Estimates, from a fitted model

For each compound: ML-estimated thermal conductivity κ [W/(m K)]; ML-estimated volume modulus [gigapascals]; ML-estimated Debye temperature [kelvin]
BiCu₃S₄ (bismuth copper sulfide) | 1.79 71 240
BeCr0.03Bi1.97O4 | 1.69 60 270
KGd(CrS₄)₂ | 1.58 33.0 260
CdHfSe3 | 1.16 51 190
Ca2La2CoMo2O12 (space group R-3m) | 2.05 122 410
SrH₄MoO₆ | 1.59 37.7 330
Ni₁₂Ge₂P₆S₇ | 6.1 123 350
intermetallic Sn₃Ir | 9.1 108 250